- amorphous Co<sub>78</sub>B<sub>22</sub> (at.%): ML-r2SCAN (remark: a learned potential made the glass) density 8.35 g/cm³
- amorphous Si<sub>0.65</sub>Ti<sub>0.18</sub>P<sub>0.17</sub>O<sub>0.755</sub>N<sub>0.887</sub>: ML-r2SCAN+rVV10 (remark: a learned potential made the glass) density 3.00 g/cm³
- amorphous La<sub>0.35</sub>Hf<sub>0.26</sub>Ta<sub>0.25</sub>Zr<sub>0.14</sub>O<sub>0.856</sub>N<sub>0.729</sub>: ML-r2SCAN+rVV10 (remark: a learned potential made the glass) density 7.71 g/cm³
- amorphous In<sub>27</sub>Si<sub>42</sub>Te<sub>31</sub> (at.%): ML-r2SCAN+rVV10 (remark: a learned potential made the glass) density 4.87 g/cm³
- amorphous (Al<sub>2</sub>O<sub>3</sub>)<sub>0.471</sub>(TiO<sub>2</sub>)<sub>0.529</sub>: ML-r2SCAN+rVV10 (remark: a learned potential made the glass) density 3.50 g/cm³
- amorphous Te<sub>84</sub>H<sub>16</sub> (at.%): ML-r2SCAN+rVV10 (remark: a learned potential made the glass) density 5.47 g/cm³
- amorphous (Nb<sub>2</sub>O<sub>5</sub>)<sub>0.624</sub>(ZrO<sub>2</sub>)<sub>0.291</sub>(Ta<sub>2</sub>O<sub>5</sub>)<sub>0.085</sub>: ML-r2SCAN+rVV10 (remark: a learned potential made the glass) density 4.74 g/cm³
- amorphous (SiO<sub>2</sub>)<sub>0.692</sub>(HfO<sub>2</sub>)<sub>0.209</sub>(Li<sub>2</sub>O)<sub>0.099</sub>: ML-r2SCAN+rVV10 (remark: a learned potential made the glass) density 3.62 g/cm³
- amorphous Sn<sub>40</sub>Si<sub>39</sub>As<sub>21</sub> (at.%): ML-r2SCAN+rVV10 (remark: a learned potential made the glass) density 4.99 g/cm³
- amorphous Fe<sub>38</sub>Co<sub>35</sub>Ta<sub>8</sub>B<sub>19</sub> (at.%): ML-r2SCAN (remark: a learned potential made the glass) density 9.04 g/cm³
- amorphous Mo<sub>36</sub>Ni<sub>19</sub>Co<sub>9</sub>Si<sub>36</sub> (at.%): ML-r2SCAN (remark: a learned potential made the glass) density 7.77 g/cm³
- amorphous Fe<sub>57</sub>Co<sub>19</sub>B<sub>24</sub> (at.%): ML-r2SCAN (remark: a learned potential made the glass) density 7.51 g/cm³
- amorphous La67Ti19Si14 oxide: ML-r2SCAN+rVV10 (remark: a learned potential made the glass) density 5.51 g/cm³
- amorphous (Al<sub>2</sub>O<sub>3</sub>)<sub>0.258</sub>(ZrO<sub>2</sub>)<sub>0.453</sub>(SiO<sub>2</sub>)<sub>0.289</sub>: ML-r2SCAN+rVV10 (remark: a learned potential made the glass) density 3.86 g/cm³
- amorphous (Y<sub>2</sub>O<sub>3</sub>)<sub>0.483</sub>(Lu<sub>2</sub>O<sub>3</sub>)<sub>0.241</sub>(SiO<sub>2</sub>)<sub>0.276</sub>: ML-r2SCAN+rVV10 (remark: a learned potential made the glass) density 5.96 g/cm³
- amorphous Zr<sub>60</sub>Mo<sub>31</sub>P<sub>9</sub> (at.%): ML-r2SCAN (remark: a learned potential made the glass) density 7.30 g/cm³
- amorphous (La<sub>2</sub>O<sub>3</sub>)<sub>0.293</sub>(Al<sub>2</sub>O<sub>3</sub>)<sub>0.25</sub>(Lu<sub>2</sub>O<sub>3</sub>)<sub>0.181</sub>(HfO<sub>2</sub>)<sub>0.276</sub>: ML-r2SCAN+rVV10 (remark: a learned potential made the glass) density 6.66 g/cm³
- amorphous Si<sub>0.81</sub>B<sub>0.11</sub>Al<sub>0.08</sub>O<sub>0.78</sub>N<sub>0.75</sub>: ML-r2SCAN+rVV10 (remark: a learned potential made the glass) density 2.66 g/cm³
- amorphous Ge<sub>52</sub>As<sub>48</sub> (at.%): ML-r2SCAN+rVV10 (remark: a learned potential made the glass) density 5.12 g/cm³
- amorphous Pt59Hf24Y17 oxide: ML-r2SCAN+rVV10 (remark: a learned potential made the glass) density 8.02 g/cm³
- amorphous Hf73Ge11Si9Ta7 oxide: ML-r2SCAN+rVV10 (remark: a learned potential made the glass) density 8.12 g/cm³
- amorphous (Nb<sub>2</sub>O<sub>5</sub>)<sub>0.82</sub>(Al<sub>2</sub>O<sub>3</sub>)<sub>0.18</sub>: ML-r2SCAN+rVV10 (remark: a learned potential made the glass) density 4.05 g/cm³
- amorphous Ni<sub>76</sub>B<sub>19</sub>P<sub>5</sub> (at.%): ML-r2SCAN (remark: a learned potential made the glass) density 8.25 g/cm³
- amorphous Ge<sub>18</sub>Sb<sub>28</sub>Te<sub>26</sub>Se<sub>28</sub> (at.%): ML-r2SCAN+rVV10 (remark: a learned potential made the glass) density 5.39 g/cm³
- amorphous (TiO<sub>2</sub>)<sub>0.582</sub>(Nb<sub>2</sub>O<sub>5</sub>)<sub>0.262</sub>(Ta<sub>2</sub>O<sub>5</sub>)<sub>0.156</sub>: ML-r2SCAN+rVV10 (remark: a learned potential made the glass) density 5.01 g/cm³
- amorphous As<sub>47</sub>Sb<sub>17</sub>Te<sub>16</sub>Se<sub>20</sub> (at.%): ML-r2SCAN+rVV10 (remark: a learned potential made the glass) density 5.19 g/cm³
- amorphous (TiO<sub>2</sub>)<sub>0.819</sub>(Nb<sub>2</sub>O<sub>5</sub>)<sub>0.146</sub>(La<sub>2</sub>O<sub>3</sub>)<sub>0.023</sub>(ZrO<sub>2</sub>)<sub>0.012</sub>: ML-r2SCAN+rVV10 (remark: a learned potential made the glass) density 4.28 g/cm³
- amorphous Ge11Te47Se42: ML-r2SCAN+rVV10 (remark: a learned potential made the glass) density 5.02 g/cm³
- amorphous Zn<sub>20</sub>La<sub>8</sub>In<sub>7</sub>Se<sub>65</sub> (at.%): ML-r2SCAN+rVV10 (remark: a learned potential made the glass) density 5.10 g/cm³
- amorphous Si<sub>0.81</sub>Sr<sub>0.19</sub>O<sub>0.358</sub>N<sub>0.968</sub>: ML-r2SCAN+rVV10 (remark: a learned potential made the glass) density 3.27 g/cm³
- amorphous N<sub>23</sub>Te<sub>77</sub> (at.%): ML-r2SCAN+rVV10 (remark: a learned potential made the glass) density 5.42 g/cm³
- amorphous Ta70Ge22Zr8 oxide: ML-r2SCAN+rVV10 (remark: a learned potential made the glass) density 6.64 g/cm³